Properties predicted by machine learning for known or invented materials (not first-principles results).

| formula | symmetry | functional | compression modulus [GPa] |
|---|---|---|---|
| Hf2TiZnN | P4/mmm | ML-r2SCAN | 163 |
| SrMnTeO6 | P312 | ML-r2SCAN | 112 |
| Ti2Mo2AlC3 | P-6m2 | ML-r2SCAN | 229 |
| Sr2Zr14Ta3C9 | C2/m | ML-r2SCAN | 107 |
| Ni2PtRh2 | C2/m | ML-r²SCAN+rVV10 | 247 |
| Y3ScAg2 | P4/mmm | ML-r2SCAN | 59 |
| Sc2CoAg | P4/mmm | ML-PBEsol | 100 |
| VCr5Te10 | P63/mmc | ML-r²SCAN+rVV10 | 44.1 |